Compound; Space group; Functional; Percentage of solar radiation absorbed by an opaque slab [%]
Zr₂WN₄; #194; ML-DFT-r2SCAN; 64.5
Sr₂Zr₆Te₁₃; #12; ML-DFT-r2SCAN; 64.8
SmPtTl; #194; ML-DFT-r2SCAN; 42.4
La₃Pd₂PtCr₃; #189; ML-DFT-r2SCAN; 46.3
Ca3Cu2Ag2AuO5; R3m; ML-DFT-r2SCAN; 71.7
Ta10V10Co3Cu2; P3m1; ML-DFT-r2SCAN; 36.4
FeIr₂Pd; #225; ML-DFT-r2SCAN; 25.1
Ca₃Co₂Cu₆Ru₉; #82; ML-DFT-r2SCAN; 35.0
MnPd₆Al₅; #65; ML-DFT-r2SCAN; 31.2
Te4NbMo3; Pmmm; ML-DFT-r2SCAN; 55.0
Ta₆TiPd; #1; ML-DFT-r2SCAN; 34.0
Sc₂PtCu; #123; ML-DFT-r2SCAN; 38.5
Sc₃NbRu₄; #139; ML-DFT-r2SCAN; 44.1
SbAs₃; #166; ML-r²SCAN+rVV10; 44.4
BaTa₇O₉; #123; ML-DFT-r2SCAN; 58.0
Mn3CoAg21Rh14; Pm; ML-DFT-r2SCAN; 32.6
LaCu₃In₂; #191; ML-DFT-r2SCAN; 38.9
SrPd₈Zn₄; #139; ML-DFT-r2SCAN; 38.8
Cu₄AlSi; #63; ML-DFT-r2SCAN; 29.8
Y₂Mg₆In₅RuRh₄; #166; ML-DFT-r2SCAN; 39.3
YNiAuAl₂; #129; ML-DFT-r2SCAN; 36.0
CaLaY₆Ni₈Ge₈; #160; ML-DFT-r2SCAN; 49.7
EuCo₂As₂; #139; ML-DFT-r2SCAN; 47.7
Ba2AgPd4Si3; P-4m2; ML-DFT-r2SCAN; 39.1